Surrogate-model predictions

Compound; Symmetry; Case; Functional; Result
zinc-blende AlAs; -; Si atom occupying an Al site beside a N atom occupying an As site; ML-estimated HSE06; binding energy (positive if they attract) (between neutral defects) 0.18 eV
hafnon, HfSiO4; -; Ag on the Hf sublattice paired with one Ti atom in place of a host Hf atom at nearest-neighbour distance; surrogate HSE06; binding energy associated with Ag_Hf(-3) + Ti_Hf(0) → Ag_Hf–Ti_Hf(-3) 0.31 eV
monoclinic ZrO2; P21/c; substitutional Y on the Zr site in the first coordination shell of the Cl_i defect; ML-estimated HSE06; binding energy (positive if they attract) (Y_Zr(-1) + Cl_i(-1) → Y_Zr–Cl_i(-2)) 0.25 eV
monoclinic HfO2; -; nearest-neighbor pair of Na substituting for Hf and Lu at a Hf site; estimated HSE06; binding energy of the complex formed via Lu_Hf(0) + Na_Hf(+1) → Lu_Hf–Na_Hf(+1) 0.65 eV